Surrogate-model predictions

1. TlCl (100) (Pm-3m) deposited on Rb3AuO (110) (Pm-3m): ML-r²SCAN+rVV10 interfacial work of separation 0.61 J/m²
2. Ni (001)/CrB-structured NbB (010) interface: ML-r²SCAN+rVV10 (remark: this method has passed no lab check, and failed one on pairs that react) interfacial work of separation 4.74 J/m²
3. P6/mmm LaGa2(10-12) on Cmcm YSi(010): ML-r²SCAN+rVV10 interfacial work of separation 1.59 J/m²